# Properties predicted by machine learning for possibly hypothetical materials (not calculations)

Crystal, Symmetry, System, Method, Remark, Result
Tl/4H-SiC (0001) Schottky contact, -, -, ML-r²SCAN with HSE06 band edges, this method failed a lab check, electron barrier 1.1 eV
"melt-quenched amorphous Ga–Ge–Se (31 at.% Ga, 28 at.% Ge and 41 at.% Se)", -, -, an ML model of a learned potential, -, density 4.7 g/cm³
HfPtAl5, #123, (115) facet, ML-r²SCAN, -, surface energy 1.3 J/m²
Ni3Cu13, #38, -, ML-r²SCAN, -, plasma frequency 5.9 eV
Eu2BN2Cl, R-3m, at 300 K, ML-r²SCAN, -, isotopically pure lattice thermal conductivity 5 W/(m K)
Ti4Ga3NiO12, #194, -, ML-r²SCAN+U, -, predicted band gap 0.0 eV
orthorhombic RuP2 (101) with a high-temperature BaSiO3 (001) overlayer, -, -, ML-r²SCAN+rVV10 with HSE06 band edges, -, valence offset (film less substrate) -3.2 eV
amorphous Ti69Zr21Ta10 oxide, -, -, ML-r²SCAN+rVV10, a learned potential made the glass, Young's modulus 124 GPa
YAlGa2B2As6, #115, "Y monovacancy, in the growth that favours it most", ML-r²SCAN with HSE06 band edges, further charges may be stable, formation energy with Fermi level in mid gap 2.0 eV
amorphous Si74Ca13Ti7Al6 oxide, -, -, ML-r²SCAN with HSE06's shift, a learned potential made the glass; this method failed a lab check, predicted Tauc gap 4.8 eV
ZrN/ZnTe (001) Schottky contact, -, -, ML-r²SCAN, -, interface energy 1.0 J/m²
"melt-quenched amorphous Ge–As–Se–S (27 at.% Ge, 27 at.% As, 3 at.% Se and 43 at.% S)", -, -, ML-HSE06, a learned potential made the glass, predicted gap without tail states 2.2 eV
monolayer MoSSe (S side down) on In(001), -, -, ML-r²SCAN+rVV10, -, unrelaxed work of separation 0.5 J/m²
Ag2BeSnS4, #82, "neutral S monovacancy, S-rich", ML-r²SCAN, -, formation energy 1.7 eV
GaAlN2, P3m1, "Sn on Ga's site, in the growth that favours it most", ML-r²SCAN with HSE06 band edges, further charges may be stable, formation energy with Fermi level in mid gap 1.7 eV
CrCo4Ge2, #166, -, ML-r²SCAN, -, plasma frequency 3.0 eV
BaTaSbO6, #163, Ba-site vanadium, ML-DD-RSH-CAM, further charges may be stable, transition level above valence band (0/-1) 5.1 eV
MgFe, #221, -, ML-r²SCAN, -, phonon-limited resistivity at 300 K 20 μΩ cm
Y4TaB10, #191, -, ML-r²SCAN, -, predicted band gap 0.0 eV
Ta5Si3 on AlGaAs2(001), -, -, ML-r²SCAN with HSE06 band edges, this method failed a lab check, electron barrier 0.9 eV
C15H22AlNO, P-1, "O migration by the vacancy mechanism, charge: -2, path: the easiest", ML-HSE06 on a learned potential's paths, -, migration barrier 1.5 eV
"tetragonal TiAl3 (001) grown on cubic PbS (110), fit 2", -, -, ML-r²SCAN+rVV10, this method failed a lab check, work of separation 1.8 J/m²
CaZnSnN2, #14, -, "ML-HSE06 with spin-orbit coupling where it matters, averaged at 300 K, over all directions", -, mean hole mass in HSE06 0.6 mₑ
arsenopyrite FeAsS, -, S-site Cl, ML-r²SCAN with HSE06 band edges, further charges may be stable, transition level above valence band (+1/0) 0.6 eV